Machine-learning estimates, not calculations

According to estimated r2SCAN+rVV10, SiS2 (010) with a Zr5Ge3 (10-10) overlayer (remark: this method failed a lab check: work of separation) has a work of interfacial separation of 1.65 J/m². According to estimated r2SCAN+rVV10, LiAlGe (110) with a Ti3AlC (100) overlayer (remark: this method failed a lab check: work of separation) has a work of interfacial separation of 2.33 J/m². According to estimated r2SCAN+rVV10, Pt (111) with a ZrRh3 (111) overlayer has a work of interfacial separation of 5.08 J/m². According to estimated r2SCAN+rVV10, Cu3Sn (001) with a ScGe2 (010) overlayer has a work of interfacial separation of 1.91 J/m². According to estimated r2SCAN+rVV10, Sr3SiO5 (101) with a NbP (001) overlayer (remark: this method failed a lab check: work of separation) has a work of interfacial separation of 1.95 J/m². At the estimated r2SCAN+rVV10 level, Cr3C2 (001) with a NiAs (10-10) overlayer shows a work of interfacial separation of 2.88 J/m². According to estimated r2SCAN+rVV10, CuPd(110) on MgTiO3(10−14) (ilmenite structure) (remark: this method failed a lab check: a work of adhesion's change between two substrates) has a work of separation (WoS) of 1.1 J/m². At the estimated r2SCAN+rVV10 level, Pmmn Cu3Ge(100) on Fm-3m YB12(111) shows a work of interfacial separation of 3.53 J/m². According to estimated r2SCAN+rVV10, I41/amd Zr9S2(001) on Cmcm InI(010) (remark: this method failed a lab check: work of separation) has a work of interfacial separation of 1.97 J/m². At the estimated r2SCAN+rVV10 level, HfSi2 (010) with a PtSi (011) overlayer shows a work of interfacial separation of 3.14 J/m². According to estimated r2SCAN+rVV10, cubic GeTe (100) with an Y2Si2O7 (010) overlayer has a work of interfacial separation of 0.74 J/m². At the estimated r2SCAN+rVV10 level, Cmcm SrSn(111) on Fm-3m Pt(100) shows a work of interfacial separation of 3.27 J/m². At the estimated r2SCAN+rVV10 level, hexagonal Co (10-10) with a Ti3Se4 (10-10) overlayer shows a work of interfacial separation of 1.96 J/m². At the estimated r2SCAN+rVV10 level, Pb3O4 (100) with a TaSi2 (10-10) overlayer (remark: this method failed a lab check: work of separation) shows a work of interfacial separation of 3.12 J/m². According to estimated r2SCAN+rVV10, CaAgP (10-10) with a ScSi (010) overlayer (remark: this method failed a lab check: work of separation) has a work of interfacial separation of 1.92 J/m². At the estimated r2SCAN+rVV10 level, BaS (100) with a Ni3N (0001) overlayer (remark: this method failed a lab check: work of separation) shows a work of interfacial separation of 1.27 J/m². According to estimated r2SCAN+rVV10, cubic ZnS (100) with a ScPt3 (100) overlayer (remark: this method failed a lab check: work of separation) has a work of interfacial separation of 1.91 J/m². At the estimated r2SCAN+rVV10 level, Ni3Se2 (01-12) with a Rh (111) overlayer shows a work of interfacial separation of 2.17 J/m². At the estimated r2SCAN+rVV10 level, Fe3O4 (100) with an Ag (110) overlayer shows a work of interfacial separation of 1.27 J/m². At the estimated r2SCAN+rVV10 level, CdTe (110) with a NbGa3 (101) overlayer (remark: this method failed a lab check: work of separation) shows a work of interfacial separation of 1.24 J/m². According to estimated r2SCAN+rVV10, CdP2 (010) with a Ta (100) overlayer (remark: this method failed a lab check: work of separation) has a work of interfacial separation of 3.41 J/m². At the estimated r2SCAN+rVV10 level, CaSO4 (001) with a Ti5Se4 (100) overlayer (remark: this method failed a lab check: work of separation) shows a work of interfacial separation of 0.31 J/m². According to estimated r2SCAN+rVV10, Ta2N (11-2-1) with a Pd (100) overlayer has a work of interfacial separation of 4.81 J/m². At the estimated r2SCAN+rVV10 level, F-43m GaP(110) on Pm-3m Ca3BiN(110) shows a work of interfacial separation of 0.87 J/m². At the estimated r2SCAN+rVV10 level, NbGa3 (112) with a NiS (10-11) overlayer shows a work of interfacial separation of 1.98 J/m². According to estimated r2SCAN+rVV10, Im-3m Li(110) on I4/mcm CsN3(101) (remark: this method failed a lab check: work of separation) has a work of interfacial separation of 0.51 J/m². According to estimated r2SCAN+rVV10, YP (100) with an Ag3Sn (100) overlayer has a work of interfacial separation of 1.08 J/m². According to estimated r2SCAN+rVV10, SrSe (100) with a Ti3Al (10-10) overlayer (remark: this method failed a lab check: work of separation) has a work of interfacial separation of 1.56 J/m². At the estimated r2SCAN+rVV10 level, R-3c Ga2O3(10-11) on P2/c ScNbO4(010) shows a work of interfacial separation of 1.4 J/m². According to estimated r2SCAN+rVV10, a Pb (111)/baddeleyite-type ZrO2 (001) stack (remark: this method failed a lab check: a work of adhesion's change between two substrates) has a work of separation (WoS) of 0.47 J/m². According to estimated r2SCAN+rVV10, ilmenite-type CaSnO3 (10-14) with a DyCl3 (010) overlayer has a work of interfacial separation of 0.45 J/m². According to estimated r2SCAN+rVV10, TmIn3 (111) with a Cu (110) overlayer has a work of interfacial separation of 2.46 J/m².